# Output of a DFT surrogate for real and hypothetical materials (not first-principles results)

## RbKZrSe3 (C2/m)
ML-r²SCAN with spin–orbit coupling results
valence-band linear Rashba/Dresselhaus spin-splitting coefficient: 0.0000 eV Å

## In7CdTh7Na9Br46 (I-42m)
ML-r²SCAN with spin–orbit coupling results
valence-band linear Rashba/Dresselhaus spin-splitting coefficient: 0.0709 eV Å

## Zr3Na2KP3O15 (P-1)
ML-r²SCAN with spin–orbit coupling results
valence-band linear Rashba/Dresselhaus spin-splitting coefficient: 0.0000 eV Å

## Ge8H14N4O6P2 (P-1)
ML-r²SCAN with spin–orbit coupling results
valence-band linear Rashba/Dresselhaus spin-splitting coefficient: 0.0000 eV Å

## Hf4MgN6 (Cmcm)
ML-r²SCAN with spin–orbit coupling results
valence-band linear Rashba/Dresselhaus spin-splitting coefficient: 0.0000 eV Å

## KAsTeO5 (P-1)
ML-r²SCAN with spin–orbit coupling results
valence-band linear Rashba/Dresselhaus spin-splitting coefficient: 0.0000 eV Å

## C20H13Ag (R-3)
ML-r²SCAN with spin–orbit coupling results
valence-band linear Rashba/Dresselhaus spin-splitting coefficient: 0.0000 eV Å

## CaGeB2O6 (C2/c)
ML-r²SCAN with spin–orbit coupling results
valence-band linear Rashba/Dresselhaus spin-splitting coefficient: 0.0000 eV Å

## Si9H8O4S (P-1)
ML-r²SCAN with spin–orbit coupling results
valence-band linear Rashba/Dresselhaus spin-splitting coefficient: 0.0000 eV Å

## AgInH2P2O8 (P2_1/c)
ML-r²SCAN with spin–orbit coupling results
valence-band linear Rashba/Dresselhaus spin-splitting coefficient: 0.0000 eV Å

## MgBiF5 (C2/c)
ML-r²SCAN with spin–orbit coupling results
valence-band linear Rashba/Dresselhaus spin-splitting coefficient: 0.0000 eV Å

## Cs2LiCuH4 (Fddd)
ML-r²SCAN with spin–orbit coupling results
valence-band linear Rashba/Dresselhaus spin-splitting coefficient: 0.0000 eV Å